Estimates, from a fitted model

# ML-estimated elastic constant C44 [gigapascals]; ML-estimated temperature of fusion [K]; ML-estimated enthalpy of formation from the elements [eV per atom]; ML-estimated Young modulus [GPa]
Ce<sub>0.18</sub>La<sub>0.82</sub>, 17, 1100, -0.03, 36.2
Fe<sub>12</sub>S<sub>5</sub>, 51, 1200, -0.27, 124
TlIr<sub>2.94</sub>Pd<sub>0.06</sub>, 67, 1700, 0.18, 183
GdHI4, 6.3, 690, -1.11, 18.3
F3HgTl, 9, 670, -1.65, 34.2
Ca(AsO<sub>2</sub>)<sub>2</sub>, 18, 940, -2.03, 56
Ge<sub>0.515</sub>Si<sub>0.515</sub>Te, 16, 810, -0.17, 36.8
Ni0.01Ru0.99, 190, 2500, -0.01, 475
Bi<sub>0.6</sub>Ge<sub>0.4</sub>, 18, 540, 0.01, 43.0
Fe<sub>2.95</sub>Al<sub>0.1</sub>Ga<sub>0.9</sub>, 120, 1500, -0.14, 147
Bi3AgRh2S8, 21, 1100, -0.40, 69
Mn<sub>3</sub>Al<sub>2</sub>(GeO<sub>4</sub>)<sub>3</sub>, 90, 1800, -2.44, 208
CsCr3Cl10, 9, 800, -1.56, 30.2
Yb2Pt2S7, 30, 1400, -1.11, 77
LiHoO<sub>2</sub> (R-3m), 52, 2200, -3.24, 143
Si<sub>2</sub>N (P6<sub>2</sub>22), 67, 1600, -0.43, 214
KPb<sub>2</sub>Cl<sub>9</sub>, 7.0, 470, -1.00, 14.7
Li<sub>3</sub>Sb<sub>2</sub>F<sub>13</sub>, 21, 670, -2.71, 41.9
WIr<sub>0.151</sub>C<sub>0.8559</sub>, 170, 2700, -0.10, 438
Er<sub>2</sub>CoGa<sub>4</sub>Ge<sub>2</sub>, 45, 1300, -0.61, 121
CuSi, 65, 940, -0.04, 157
RbBrCl<sub>2</sub>, 3.6, 430, -1.22, 12.6
Ni<sub>4</sub>BF<sub>11</sub>, 30, 1200, -2.41, 86
Y2Sc3V3N6O30, 24, 970, -1.83, 63
Cs3NaCr2O8, 12, 1100, -2.10, 35.3
Ce2Ge2Ru4Rh, 55, 1700, -0.67, 153
GdNi2RuB2, 90, 1800, -0.52, 233
In2PCl9, 5.8, 390, -1.10, 14.3
Nb<sub>0.2</sub>Ta<sub>0.8</sub>B<sub>1.97</sub>, 240, 3300, -0.68, 545
TlLaSe<sub>2</sub>, 22, 1500, -1.58, 51
TiBeNb, 59, 1800, -0.11, 150
Sr<sub>3</sub>MgSb<sub>2</sub>O<sub>9</sub>, 58, 2000, -2.66, 177